ML estimates:

ML-r2SCAN+U run on Te2WO6 [P-31m] finished: bulk modulus = 90 GPa